Estimates, from a fitted model

Answer: the room-temperature ML-estimated band gap of Cu3Sb0.9V0.1S4 is 1.33 eV.